A fitted model's guesses for known or invented materials:

When Pd(111) on top of CuAl2-type Ni2B(112) is calculated with ML-r2SCAN+rVV10 (remark: this method failed a lab check), the interfacial work of separation is 3.98 J/m². When NiAl(110) on top of Ta-terminated TaN(10−12) (tungsten carbide type) is calculated with ML-r2SCAN+rVV10 (remark: this method failed a lab check), the interfacial work of separation is 3.49 J/m². When Pd(001) on top of antifluorite-type Li2O(111) is calculated with ML-r2SCAN+rVV10 (remark: this method failed a lab check), the interfacial work of separation is 0.96 J/m². When Pd(111) on top of TaN-terminated ε-Fe2N-type Ta2N(11−21) is calculated with ML-r2SCAN+rVV10 (remark: this method failed a lab check), the interfacial work of separation is 4.59 J/m². When NiAl(110) on top of SrO-terminated cubic perovskite-type SrTiO3(001) is calculated with ML-r2SCAN+rVV10 (remark: this method failed a lab check), the interfacial work of separation is 1.01 J/m². When Al3Sc(111) on top of A-type sesquioxide-type La2O3(0001) is calculated with ML-r2SCAN+rVV10 (remark: this method failed a lab check), the interfacial work of separation is 1.08 J/m². When Re(0001) on top of monazite-type LaPO4(010) is calculated with ML-r2SCAN+rVV10 (remark: this method failed a lab check), the interfacial work of separation is 0.79 J/m². When Cd(0001) on top of β-YF3-type YF3(111) is calculated with ML-r2SCAN+rVV10 (remark: this method failed a lab check), the interfacial work of separation is 0.39 J/m². We ran ML-r2SCAN+rVV10 on Ir(111) on Mo2N(001) (anti-anatase structure) (remark: this method failed a lab check) and found that its interfacial work of separation is 4.25 J/m². We ran ML-r2SCAN+rVV10 on RuAl(110) on top of rutile-type MgF2(100) (remark: this method failed a lab check) and found that its interfacial work of separation is 0.38 J/m². We ran ML-r2SCAN+rVV10 on Pb(111) on LaOCl(001) (matlockite structure) (remark: this method failed a lab check) and found that its interfacial work of separation is 0.26 J/m². We ran ML-r2SCAN+rVV10 on Pb(111) on top of fluorite-type CeO2(110) (remark: this method failed a lab check) and found that its interfacial work of separation is 0.86 J/m².